These calculated values have been blurred a little, so none is exact.

Evaluating the band offset CBM(CuI) − CBM(SiO₂) for the cubic copper(I) iodide (110)/silica(110) (I-42d) heterojunction with approximate r2SCAN+rVV10 with HSE06 band edges gives -1.27 eV.
For reference, the approximate HSE06 + spin-orbit coupling band offset CBM(InAs₀.₃₇₅Sb₀.₆₂₅) − CBM(Al₀.₇₅Ga₀.₂₅Sb) for Al0.75Ga0.25Sb/InAs0.375Sb0.625 on In0.3125Al0.6875Sb(001) (remark: a layer has next to no gap) is -1.0 eV.
Going by approximate r²SCAN, the binding energy Eb ((F_O–V_Si) (q = +1) from F_O (q = +1) + V_Si (q = 0), positive if bound) for V_Si–F_O in zircon (ZrSiO₄) (remark: F_O–v_Si(+1) can rearrange into a lower defect; the host may rearrange around F_O–v_Si(+1); F_O–v_Si can rearrange into a lower defect; v_Si(0) can rearrange into a lower defect; the host may rearrange around v_Si(0); v_Si can rearrange into a lower defect) should be 1.48 eV.
Note on C on O's site next to Ti on Hf's site in HfO2 (Pca21): minimum energy found with respect to the nearest pair for charge -2 and defect–defect distance 4.0 Å with approximate r²SCAN is about 0.7 eV.
The approximate r2SCAN+rVV10 with HSE06 band edges value of the band offset CBM(ZnSe) − CBM(ZnS) for the zinc selenide (110)/cubic zinc sulfide (110) heterojunction is about -0.81 eV.
Estimated ΔG_seg (bulk → GB) for B in Rh at 700 K (approximate r²SCAN): about -1.2 eV.
If approximate r²SCAN is used for interstitial oxygen at the interface of Si₀.₅Ge₀.₅ grown on (001)-oriented silicon (incorporated dose: 1.69x10^14 at/cm2) (remark: the alloy is an ordered stand-in), the resulting interfacial segregation energy relative to bulk Si₀.₅Ge₀.₅ is 0.09 eV.
The approximate r²SCAN value of the highest transition state energy for dopant hopping for As migration by the vacancy mechanism in Si3N4 (P63/m, β-phase, on N's site, paired with a vacancy of N, charge +1) is about 3.64 eV.
When the interface of ZnₓCd₁₋ₓS (x = 0.5) with germanium, pseudomorphic on In₀.₆₂₅Ga₀.₃₇₅P(110) (remark: this method failed a lab check: barrier for electrons) is treated with approximate HSE06 + spin-orbit coupling, the band offset CBM(Ge) − CBM(Zn₀.₅Cd₀.₅S) is about -0.18 eV.
The binding energy Eb (neutral defects, positive if bound) obtained with approximate HSE for Zr on Al's site next to interstitial H in wurtzite AlN (P63mc) is about 3.57 eV.
